Q: What does ML-DFT (r2SCAN) give for PrMgGa in Pnma (remark: probably metallic, and in good metals electrons carry most of the heat)?
A: The κ_min is 0.649 W/mK.

Q: What does ML-r2SCAN+U+rVV10 give for Ni(H2SO4)2(HSO4)2 in P21/c, No. 14?
A: The κ_min is 1.15 W/mK.